Surrogate-model predictions

compound & method & remark & interfacial work of separation [J/m^2] \\
\hline
P42/mnm Ti2N(210) on P63/mmc WS2(0001) & ML-predicted r2SCAN+rVV10 & this method failed a lab check: work of separation & 1.86 \\
hexagonal Be(0001) grown on orthorhombic AlGaN2(110) [wurtzite (10-10)] & ML-predicted r2SCAN+rVV10 & this method failed a lab check: work of separation & 1.97 \\
anti-ThCr2Si2-type Gd2BiO2(101) grown on tetragonal Pd4S(110) & ML-predicted r2SCAN+rVV10 & - & 2.4 \\
cubic LaRh2(111) grown on orthorhombic perovskite LaCrO3(110) & ML-predicted r2SCAN+rVV10 & this method failed a lab check: work of separation & 2.44 \\
hexagonal LaCu2(0001) grown on body-centered cubic Li(111) & ML-predicted r2SCAN+rVV10 & - & 1.99 \\
hexagonal Ta2AlC(0001) grown on cubic NaCl(100) & ML-predicted r2SCAN+rVV10 & this method failed a lab check: work of separation & 0.45 \\
CuPd(110) on TiSi2(001) (C54 structure) & ML-predicted r2SCAN+rVV10 & this method has passed no lab check, and failed one on pairs that react & 3.77 \\
Fd-3m Ge(111) on I222 Ag2BaSnS4(100) & ML-predicted r2SCAN+rVV10 & - & 1.18 \\
F-43m GaSb(111)B on R-3m RbTbSe2(0001) & ML-predicted r2SCAN+rVV10 & - & 0.49 \\
orthorhombic Cr3C2(100) grown on marcasite-type NiSb2(110) & ML-predicted r2SCAN+rVV10 & - & 3.22 \\
C49 HfGe2(010) grown on orthorhombic La3TaO7(001) & ML-predicted r2SCAN+rVV10 & this method failed a lab check: work of separation & 2.06 \\
rutile-type RuO2(101) grown on B2 LiTl(100) & ML-predicted r2SCAN+rVV10 & - & 2.56 \\
Fm-3m Ir(110) on P6422 TaSi2(10-10) & ML-predicted r2SCAN+rVV10 & - & 6.09 \\
cubic PbTiO3(100) grown on cubic CaS(100) & ML-predicted r2SCAN+rVV10 & - & 1.71 \\
P6/mmm ThIr5(10-10) on R-3c InF3(0001) & ML-predicted r2SCAN+rVV10 & this method failed a lab check: work of separation & 2.21 \\
cubic Mg3NF3(100) grown on α-BaCu2Se2(100) & ML-predicted r2SCAN+rVV10 & - & 1.21 \\
tetragonal Ta2Si(112) grown on SiO2(101) [I-42d] & ML-predicted r2SCAN+rVV10 & this method failed a lab check: work of separation & 2.89 \\
A15 W(110) grown on body-centered cubic Na(100) & ML-predicted r2SCAN+rVV10 & - & 1.35 \\
L12 TmIn3(100) grown on orthorhombic Ag3Sn(100) & ML-predicted r2SCAN+rVV10 & - & 1.68 \\
Fm-3m LiBr(110) on F-43m AlAs(110) & ML-predicted r2SCAN+rVV10 & - & 0.79 \\
orthorhombic ZrSi(001) grown on hexagonal TaS2(0001) & ML-predicted r2SCAN+rVV10 & - & 1.62 \\
Pm-3m FeNi3(111) on P-3m1 MgO2H2(0001) & ML-predicted r2SCAN+rVV10 & this method failed a lab check: work of separation & 0.45 \\
YF3(001) (β-YF3 structure)/La(001) interface & ML-predicted r2SCAN+rVV10 & this method failed a lab check: a work of adhesion's change between two substrates & 1.01 \\
hexagonal Ru7B3(10-10) grown on monoclinic ScTaO4(010) & ML-predicted r2SCAN+rVV10 & this method failed a lab check: work of separation & 1.43 \\
I4/mmm SrGa4(101) on Im-3m W(100) & ML-predicted r2SCAN+rVV10 & - & 3.82 \\
cubic SrPd2(111) grown on α-CaF2(110) & ML-predicted r2SCAN+rVV10 & this method failed a lab check: work of separation & 0.7 \\
orthorhombic Cr3C2(001) grown on cubic CsBr(110) & ML-predicted r2SCAN+rVV10 & this method failed a lab check: work of separation & 0.56 \\
hexagonal MoP(10-10) grown on hexagonal SrAgP(10-12) & ML-predicted r2SCAN+rVV10 & this method failed a lab check: work of separation & 1.58 \\
Ccce AuSn4(010) on P4/nmm AgLaOS(001) & ML-predicted r2SCAN+rVV10 & this method failed a lab check: work of separation & 1.23 \\
orthorhombic Ir2Si(100) grown on rhombohedral BaTiO3(11-20) & ML-predicted r2SCAN+rVV10 & this method failed a lab check: work of separation & 1.37 \\
Mg(0001) on NiGe(111) (MnP structure) & ML-predicted r2SCAN+rVV10 & this method has passed no lab check, and failed one on pairs that react & 1.77 \\
tetragonal Nb4N5(001) grown on bcc Cr(100) & ML-predicted r2SCAN+rVV10 & - & 2.53 \\